Rough figures, taken from calculations and perturbed at random.

For reference, the approximate DFT (r2SCAN) diffusion activation energy Q for vacancy-assisted diffusion of substitutional magnesium on copper sites in fcc Cu is about 1.8 eV.
This section concerns vacancy-assisted diffusion of substitutional tungsten on aluminum sites in fcc Al, whose diffusion activation energy Q in approximate DFT (r2SCAN) is 3.22 eV.
The approximate DFT (r2SCAN) number for the diffusion activation energy Q of Zn migration by the vacancy mechanism in Rh (Fm-3m, fcc, on Rh's site, paired with a vacancy of Rh) is about 3.70 eV.
If approximate DFT (r2SCAN) is used for vacancy-assisted diffusion of substitutional silicon on platinum sites in fcc Pt (remark: The final single points moved r2SCAN's barrier by -0.10 eV, so it depends on the k-points, or on which electronic state a run finds), the resulting diffusion activation energy Q is 0.67 eV.
Note that the approximate DFT (r2SCAN) diffusion activation energy Q for vacancy-assisted diffusion of substitutional indium on iridium sites in fcc Ir is 4.28 eV.
We consider Re migration by the vacancy mechanism in Ta (Im-3m, bcc, on Ta's site, paired with a vacancy of Ta), for which the approximate DFT (r2SCAN) diffusion activation energy Q is about 5.31 eV.
For vanadium migration by the vacancy mechanism in Rh (Fm-3m, fcc, on Rh's site, paired with a vacancy of Rh), we find the approximate DFT (r2SCAN) diffusion activation energy Q to be about 3.3 eV.
Method: approximate DFT (r2SCAN); property: diffusion activation energy Q; structure: vacancy-assisted diffusion of substitutional manganese on aluminum sites in fcc Al; value: about 1.70 eV.
The approximate DFT (r2SCAN) diffusion activation energy Q for vacancy-assisted diffusion of substitutional ruthenium on copper sites in fcc Cu is 2.56 eV.
The approximate DFT (r2SCAN) value of the diffusion activation energy Q for vacancy-assisted diffusion of substitutional silicon on cobalt sites in hcp Co is 2.3 eV.
